Output of a DFT surrogate for possibly hypothetical materials:

compound & symmetry & method & elastic stiffness constant C11 [GPa] \\
\hline
MgTi2F10 & C2/c & ML-r²SCAN & 73 \\
YNi2Al & P63/mmc & ML-r²SCAN & 191 \\
RbCuZrSe3 & Cmcm & ML-r²SCAN & 91 \\
MgNi2WO6 & R3 & ML-r2SCAN+U & 281 \\
Ca2PtRhO6 & C2/m & ML-r²SCAN & 287 \\
Ti8Ni3SbAsP2 & P-6 & ML-r²SCAN & 266 \\
Rb3Na2IrO6 & C2/m & ML-r²SCAN & 91 \\
Sr3ZnAl & Cmcm & ML-r2SCAN+rVV10 & 45 \\
Sc2Co2Ag3Zn & Fmmm & ML-r²SCAN & 160 \\
Pr2Sc2Si2C & I4/mmm & ML-r²SCAN & 195 \\
Nd2Fe6AsP4 & P3m1 & ML-r²SCAN & 181 \\
Ta3Ru2Pt & Cmmm & ML-r²SCAN & 359 \\
CuPd2Ga & P4mm & ML-r²SCAN & 218 \\
Mn2V2Co3Tc3Rh6 & P21 & ML-r²SCAN & 365 \\
Sr6Ti5As20Pb9 & P3m1 & ML-r²SCAN & 90 \\
SrScGeF & P4/nmm & ML-r²SCAN & 110 \\
Zr4P3Te2 & P-3m1 & ML-r²SCAN & 151 \\
LaYZr2O7 & Imma & ML-r²SCAN & 305 \\
Pt5SiSb & P4/mmm & ML-r²SCAN & 273 \\
AgCu8 & I4/mmm & ML-r²SCAN & 242 \\
Tm2ScFeNi2P3 & P-1 & ML-r²SCAN & 238 \\
Ba2MgAl3Si4 & P-4m2 & ML-r²SCAN & 98 \\
Tb2Ni5V3 & P4/mbm & ML-r²SCAN & 195 \\
Y3Au3Al8 & C2/m & ML-r²SCAN & 165 \\
ErGa2CuGe3 & P-4m2 & ML-r²SCAN & 132 \\
MoNi2Pd2 & C2/m & ML-r²SCAN & 338 \\
NiCo4Ge6 & Fmm2 & ML-r²SCAN & 289 \\
Zn2Rh3AgAs4 & P-4m2 & ML-r²SCAN & 160 \\
Ca2Ru12Sb7 & P-6 & ML-r²SCAN & 249 \\
YAgAl2 & R-3m & ML-r²SCAN & 159 \\
ordered CaMg0.5Zn0.5As2 & P-4m2 & ML-r2SCAN+rVV10 & 123 \\
Ga2TiRu & P4/mmm & ML-r²SCAN & 245 \\